README: all listed values are machine-learned estimates of what the stated method would give and should not be cited as calculations or measurements. Some random noise has been added.

For a complex of one vacancy and one N and one Al on adjoining lattice sites in Si (Fd-3m), the total complex binding energy (summed formation energies of the neutral constituents minus that of the neutral cluster) at the ML-estimated HSE06 level of theory is 3.87 eV.
Density functional theory with ML-estimated HSE06 puts the pair stabilization energy (energy saved by combining two neutral defects into a neutral complex) for a single Ag atom replacing C and substitutional Ag in adjacent positions in the diamond lattice at 0.3 eV.
As for rock salt-type CaO(001) coated with Pd(001), with 5.3 P atoms per square nanometre at the boundary (remark: not checked against measurements), the work of separation after relaxation with ML-estimated r2SCAN comes out at 0.54 J/m².
Using ML-estimated HSE06, we find that the neutral-pair binding energy (positive when the pair is more stable than its separate neutral parts) for a single Si atom replacing As and one Mo atom in an interstitial position in adjacent positions in the AlAs (F-43m) lattice is 2.06 eV.
In ML-estimated HSE06, the pair dissociation energy (energy needed to split the neutral pair into isolated neutral defects) associated with the nearest-neighbour configuration of Pd at an interstitial site and the Pt-on-B substitution in cubic BN is 2.53 eV.
Using ML-estimated r2SCAN, we find that the segregation energy (minimum dopant energy over interface sites minus its energy within the semiconductor) for an interface between VSi2 and Ge(110) containing an interstitial Pd atom (remark: an idealized interface) is about -2.6 eV.
The ML-estimated r2SCAN result for the work of separation (relaxed, with the impurity staying on whichever surface gives the lower energy) of the interface between Au(111) and C49-type TiSi2(001) containing 5.1 atoms/nm² of P (remark: not checked against measurements) is 1.1 J/m².
Evaluating the defect-defect binding energy for the first-neighbour pair formed by a single Na atom replacing Si and Cd occupying one Si site in SiO2 (remark: all defects neutral) with ML-estimated HSE06 gives 4.29 eV.
Modelling In on a host lattice site at the interface of RhSi on Si(001) (remark: an idealized interface) with ML-estimated r2SCAN, one finds that the segregation energy (best interface site versus semiconductor bulk, negative values favour pile-up) is -1.72 eV.
ML-estimated r2SCAN predicts the segregation energy (dopant energy at the best interface site minus that inside the semiconductor) for one Li atom in an interstitial position at the boundary between Si(110) and a film of Mg (remark: an idealized interface) to be -0.5 eV.
ML-estimated r2SCAN puts the interface segregation energy (referenced to the dopant inside the semiconductor, negative if the best interface site attracts it) for S on the Si sublattice at the buried interface of Pt2Ge-covered Si(001) (remark: an idealized interface) at -2.0 eV.
Property: pair binding energy; system: a complex of an interstitial Ag atom and the Au_i defect at nearest-neighbour separation in bulk 2H-WSe2 (remark: all defects neutral); ML-estimated HSE06 value: 0.9 eV.
Property: binding energy (neutral pair relative to its separate neutral parts, positive if bound); system: the 1NN complex of one Au atom in an interstitial position with the Zn interstitial in silicon; ML-estimated HSE06 value: 1.4 eV.
If ML-estimated r2SCAN+rVV10 is used for Ba(110) on Ta2C(01-11) (anti-CdI2 structure) with Al impurities at 7.9e14 cm⁻² between them (remark: this method has passed no lab check, and failed one on pairs that react), the resulting relaxed work of adhesion is about 2.0 J/m².
Note on In(101) on ZrO2(001) (baddeleyite structure) with 1/3 ML of O where the two meet (remark: not checked against measurements): relaxed adhesion energy (work per area to split the interface, minimized over which surface keeps the impurity) with ML-estimated r2SCAN is 1.2 J/m2.
For the Zn-on-Si substitution at the interface between Os and Si(001) (remark: an idealized interface), the interface segregation energy expected from ML-estimated r2SCAN is -1.7 eV.
